Approximate values from a learned model for known or invented materials (not calculations):

- AuFe₄Ta (F-43m, cubic), (110)-oriented surface: ML-RPBE RPBE adsorption energy of CO -1.69 eV
- LaScNi4 (F-43m), (111) surface: ML-r²SCAN H adsorption energy (r2SCAN) -1.01 eV